Machine-learning estimates, not calculations

P4/mbm YB4(001)/I4/mmm Sr4As2O(001) stack / ML-predicted r²SCAN+rVV10 (remark: this method failed a lab check: work of separation) / W_sep: 3 J/m^2
I4/mmm In(110)/Pnma LaYO3(001) stack / ML-predicted r²SCAN+rVV10 (remark: this method failed a lab check: work of separation) / W_sep: 0.8 J/m^2
Fm-3m Ir(111)/P4/nmm SnO(001) stack / ML-predicted r²SCAN+rVV10 (remark: this method failed a lab check: work of separation) / W_sep: 2.1 J/m^2
I41/amd YSi2(001)/Pbca ZnAs(010) stack / ML-predicted r²SCAN+rVV10 (remark: this method failed a lab check: work of separation) / W_sep: 1.1 J/m^2